Estimated by a model fitted to DFT

zinc-blende InP, Ge_In-V_P complex | estimated HSE06 | defect-pair binding energy for Ge_In(+1) + v_P(-1) → Ge_In–v_P(0): 0.59 eV
bixbyite In2O3, Y-on-In substitution immediately neighbouring one Ga atom in place of a host In atom | ML-estimated HSE06 | E_B (neutral): 0.04 eV
bulk 2H-MoS2, Cu atom at an interstitial site beside Y substituting for Mo | surrogate HSE06 | association energy for Y_Mo(-2) + Cu_i(+1) → Y_Mo–Cu_i(-1): 1.05 eV
crystalline InGaZnO4, with Ga and Zn ordered in rows, substitutional Ge on the Zn sublattice paired with a P atom occupying a Ga site | ML-HSE06 | binding energy (positive if they attract) (between neutral defects): 0.2 eV
anatase TiO2, sulfur substituting for oxygen next to an extra, interstitial nickel atom | ML-estimated HSE06 | reaction energy gain for S_O(0) + Ni_i(+2) → S_O–Ni_i(+2): 0.2 eV
α-Al2O3, Fe on the Al sublattice immediately neighbouring an interstitial O atom | estimated HSE06 | complex binding energy for total charge -3: -0.06 eV
diamond cubic Si in Fd-3m, boron at a silicon site next to a lithium interstitial | ML-predicted HSE06 | binding energy evaluated at the valence band's top: 0.34 eV
tungstenite (WS2) in P63/mmc, interstitial Mn next to interstitial O | ML-estimated HSE06 | pair binding energy at total charge 0: 1.61 eV
zinc-blende GaAs, F_As-Sn_Ga complex | ML-HSE06 | binding energy (positive if they attract) (F_As(-2) + Sn_Ga(+1) → F_As–Sn_Ga(-1)): 1.49 eV
germanium, O at an interstitial site with the Bi_Ge substitutional defect as its nearest neighbour | ML-predicted HSE06 | association energy for Bi_Ge(+1) + O_i(0) → Bi_Ge–O_i(+1): 0.01 eV
w-AlN, Si_Al substitution paired with a Cl_i interstitial | surrogate HSE06 | binding energy, neutral complex from neutral partners: 3.15 eV
4H-SiC in P63mc, B on Si's site next to Pt on C's site | estimated HSE06 | neutral binding energy: 3.34 eV
bixbyite Sc2O3, nearest-neighbour configuration of the Al_Sc substitutional defect and one B atom in place of a host Sc atom | surrogate HSE06 | binding energy of the -3 complex: 0.4 eV
wurtzite GaN, Ga_i defect adjacent to F at an interstitial site | surrogate HSE06 | complex binding energy for total charge +2: 2.25 eV
β-Ga2O3, In_Ga-Se_O complex | estimated HSE06 | binding energy of the neutral pair: -0.1 eV
Hf0.5Zr0.5O2 in hafnia's polar orthorhombic form, with Hf and Zr in alternate (001) planes, Be on Hf's site next to Fe on Hf's site | ML-predicted HSE06 | complex binding energy, Be_Hf(-2) + Fe_Hf(-1) → Be_Hf–Fe_Hf(-3): -0.06 eV
α-quartz GeO2 in P3121, substitutional Y on the Ge site paired with Na on the Ge sublattice at nearest-neighbour distance | surrogate HSE06 | pair binding energy (Na_Ge(-2) + Y_Ge(-1) → Na_Ge–Y_Ge(-3)): -0.26 eV
zinc-blende ZnS, C on Zn's site next to interstitial Cr | ML-HSE06 | binding energy for all-neutral constituents: 1.94 eV
polar orthorhombic HfO2, Li_Hf-V_Hf pair | ML-estimated HSE06 | neutral complex dissociation energy: 1.51 eV
cubic BN, complex of Be on the B site and a Ni atom at an interstitial site | ML-HSE06 | equilibrium binding energy at mid-gap: 1.29 eV
2H-WSe2 in P63/mmc, N replacing a Se atom paired with Zn substituting for W | ML-HSE06 | association energy for N_Se(0) + Zn_W(0) → N_Se–Zn_W(0): 0.16 eV
monoclinic ZrO2 in P21/c, interstitial O atom and the N_i defect side by side | estimated HSE06 | binding energy (positive if they attract) (N_i(0) + O_i(0) → N_i–O_i(0)): 1.22 eV
rock-salt MgO, Be on Mg's site next to Te on O's site | ML-HSE06 | neutral binding energy: 1.5 eV
B3 AlAs, complex of Hf replacing an Al atom and a H_i interstitial | surrogate HSE06 | stabilization energy of the pair in Hf_Al(+1) + H_i(-1) → Hf_Al–H_i(0): 0.89 eV
litharge-type SnO, 1NN complex of Ga substituting for Sn with the Sc_Sn substitutional defect | estimated HSE06 | binding energy of the neutral pair: 0.66 eV
hafnon (HfSiO4), B on Si's site next to In on Si's site | ML-predicted HSE06 | stabilization energy of the pair in B_Si(0) + In_Si(0) → B_Si–In_Si(0): 1.17 eV
wurtzite BeO in P63mc, complex of N on the O site and a Na atom at an interstitial site | surrogate HSE06 | charge-neutral pair binding energy: 7.11 eV
hexagonal La2O3, nearest-neighbor pair of a vacant La site and Li substituting for La | surrogate HSE06 | complex binding energy with E_F at the conduction band's bottom: -0.5 eV
cubic BAs, substitutional Mn on the B sublattice beside In at a B site | estimated HSE06 | E_B (neutral): -0.03 eV
α-quartz SiO2, Cu-on-Si substitution and Sc on the Si sublattice side by side | ML-predicted HSE06 | binding energy for E_F pinned at mid-gap: -0.41 eV
SiGe, ordered as zinc blende (the real alloy is random), interstitial F with a single C interstitial as its nearest neighbour | estimated HSE06 | defect-pair binding energy for C_i(+1) + F_i(-1) → C_i–F_i(0): 1.25 eV
diamond, vacancy on the C sublattice adjacent to a single Cd atom replacing C | ML-predicted HSE06 | binding energy for Cd_C(-2) + v_C(-1) → Cd_C–v_C(-3): 6.81 eV